Neural-network predictions for possibly hypothetical materials:

Q: What does ML-r2SCAN with HSE06 band edges give for Cr on V's site in Ba2VN3 (Cmce) (remark: further charges may be stable)?
A: The charge-state transition level (+/0) referenced to the VBM is 1.78 eV.

Q: What does ML-DD-RSH-CAM give for F on Te's site in BeTe (P63mc) (remark: further charges may be stable)?
A: The charge-state transition level (+/0) referenced to the VBM is 1.99 eV.

Q: What does ML-HSE06 give for Oᵢ in UTm₆O₁₂ (R-3) (remark: further charges may be stable; 4f levels left out)?
A: The charge-state transition level (+/0) referenced to the VBM is 0.80 eV.

Q: What does ML-r2SCAN with HSE06 band edges give for V_O in Mg₂Na₁₄O₉ (P-3) (remark: further charges may be stable)?
A: The charge-state transition level (+/0) referenced to the VBM is 3.12 eV.

Task: estimate the ML-HSE06 result for V_Sn in SnBe₂GeN₄ (Pmn2₁) (remark: further charges may be stable).
Answer: charge-state transition level (+/0) referenced to the VBM 1.51 eV

Q: What does ML-HSE06 give for S_F in ZrF₄ (P2₁/c) (remark: further charges may be stable)?
A: The charge-state transition level (+/0) referenced to the VBM is 3.84 eV.

Task: estimate the ML-r2SCAN with HSE06 band edges result for F_S in LaSO₄Cl (P2₁/c) (remark: further charges may be stable).
Answer: charge-state transition level (+/0) referenced to the VBM 1.99 eV

Task: estimate the ML-HSE06 result for V_Be in Sc₂BeGeS₆ (P2₁/c) (remark: further charges may be stable).
Answer: charge-state transition level (+/0) referenced to the VBM 0.65 eV

Task: estimate the ML-DD-RSH-CAM result for Sb_Hf in HfCdSb₂ (I-42d) (remark: further charges may be stable).
Answer: charge-state transition level (+/0) referenced to the VBM 0.74 eV

Task: estimate the ML-r2SCAN with HSE06 band edges result for a vanadium dopant on an iridium site in Ir₂S₃ (Pbcn) (remark: further charges may be stable).
Answer: charge-state transition level (+/0) referenced to the VBM 0.26 eV

Task: estimate the ML-r2SCAN with HSE06 band edges result for Cl on S's site in NdPS (Pnma) (remark: further charges may be stable; 4f levels left out).
Answer: charge-state transition level (+/0) referenced to the VBM 0.72 eV

Q: What does ML-r2SCAN with HSE06 band edges give for O vacancy in PaVSiO6 (P312) (remark: further charges may be stable)?
A: The charge-state transition level (+/0) referenced to the VBM is 2.24 eV.

Q: What does ML-r2SCAN with HSE06 band edges give for Mg on Zn's site in CuZn3InS5 (P1) (remark: further charges may be stable)?
A: The charge-state transition level (+/0) referenced to the VBM is 0.01 eV.

Task: estimate the ML-r2SCAN with HSE06 band edges result for N on O's site in La2Mo3O12 (Pbcn) (remark: further charges may be stable).
Answer: charge-state transition level (+/0) referenced to the VBM 1.59 eV

Task: estimate the ML-r2SCAN with HSE06 band edges result for Nb on Te's site in K2TeO3 (P-3) (remark: further charges may be stable).
Answer: charge-state transition level (+/0) referenced to the VBM 3.40 eV

Q: What does ML-r2SCAN+rVV10 with HSE06 band edges give for Cu_Mg in Cd₂MgSe₂S (Cmc2₁) (remark: further charges may be stable)?
A: The charge-state transition level (+/0) referenced to the VBM is 0.29 eV.

Q: What does ML-r2SCAN with HSE06 band edges give for V_O in Mg₆YCoB₆O₁₈ (R-3) (remark: further charges may be stable)?
A: The charge-state transition level (+/0) referenced to the VBM is 3.75 eV.

Q: What does ML-HSE06 give for Nd on Zn's site in Zn2TeSe (P3m1) (remark: further charges may be stable; 4f levels left out)?
A: The charge-state transition level (+/0) referenced to the VBM is 1.44 eV.

Task: estimate the ML-r2SCAN with HSE06 band edges result for F_S in SnSc₂S₄ (Pnma) (remark: further charges may be stable).
Answer: charge-state transition level (+/0) referenced to the VBM 1.82 eV

Q: What does ML-HSE06 give for V_O in Tl₂O₂Ge (P-3m1) (remark: further charges may be stable)?
A: The charge-state transition level (+/0) referenced to the VBM is 0.41 eV.

Task: estimate the ML-DD-RSH-CAM result for Mo_Nb in NbCu₃S₄ (P-43m) (remark: further charges may be stable).
Answer: charge-state transition level (+/0) referenced to the VBM 1.59 eV

Q: What does ML-r2SCAN with HSE06 band edges give for Rh_Mg in 1:2 ordered perovskite Ta₂MgBa₃O₉ (remark: further charges may be stable)?
A: The charge-state transition level (+/0) referenced to the VBM is 3.02 eV.

Task: estimate the ML-HSE06 result for Li_Ca in TiCa₄N₄ (P-1) (remark: further charges may be stable).
Answer: charge-state transition level (+/0) referenced to the VBM 0.19 eV

Task: estimate the ML-r2SCAN with HSE06 band edges result for S_O in AuGdO₃ (Pbcm) (remark: further charges may be stable).
Answer: charge-state transition level (+/0) referenced to the VBM 0.96 eV